| crystal | space group | functional | ΔHf [eV per atom] |
|---|---|---|---|
| In-Sn-Bi compound In8SnBi6 | R-3 | ML-r2SCAN+rVV10 | 0.05 |